Machine-learning estimates, not calculations

Within ML-r2SCAN, Ti in interstitial configuration in charge state 0 in SnO in P4/nmm (tetragonal) is found to have a rate-limiting migration barrier of 0.96 eV. Si on the Hf site next to a Ni_i interstitial in polar orthorhombic HfO2 was studied in ML-HSE06, where its binding energy (attraction positive) for Si_Hf(-2) + Ni_i(-1) → Si_Hf–Ni_i(-3) equals 1.1 eV. Within ML-estimated HSE06, a complex of a Be atom occupying a Si site and a V_O vacancy in hafnon, HfSiO4 (remark: shallow levels aren't counted) is found to have a thermodynamic 0/-1 level above the valence band of 5.09 eV. Within estimated HSE06, the Co_i-H_i complex in silicon is found to have an energy gain upon Co_i(+1) + H_i(-1) → Co_i–H_i(0) of 1.27 eV. F on the N sublattice and one Ga atom in an interstitial position side by side in wurtzite GaN in P63mc was studied in ML-estimated HSE06 (remark: shallow levels aren't counted), where its energy of the +3/+1 transition above the valence band top equals 1.95 eV. The nearest-neighbour pair of Zn at a site normally held by Ge and P substituting for Ge in diamond-cubic Ge was studied in surrogate HSE06, where its neutral-state association energy equals 1.65 eV. Within ML-predicted HSE06, the nearest-neighbour pair of Y at a site normally held by Sn and substitutional Ca on the Sn site in rutile SnO2 in P42/mnm is found to have a binding energy (positive if they attract) (Ca_Sn(0) + Y_Sn(0) → Ca_Sn–Y_Sn(0)) of 1.28 eV. Molybdenum substituting for tungsten next to a titanium atom occupying a tungsten site in 2H-WSe2 was studied in ML-predicted HSE06, where its pair binding energy at total charge 0 equals -0.09 eV.